PbSnO3–LaGaxIn1−xO3 (x = 0.5) heterointerface, pseudomorphic on SrTiO3(001) / an ML model of a dielectric-dependent hybrid with spin–orbit coupling (remark: this method failed a lab check) / ΔEc (LaGa0.5In0.5O3 relative to PbSnO3): 1.70 eV
β-Al1.25In0.25Ga0.5O3–β-(AlxGa1−x)2O3 (x = 0.125) heterointerface, pseudomorphic on β-Al0.75Ga1.25O3(010) / an ML model of a dielectric-dependent hybrid with spin–orbit coupling (remark: this method failed a lab check) / ΔEc (β-Al0.25Ga1.75O3 relative to β-Al1.25In0.25Ga0.5O3): -0.48 eV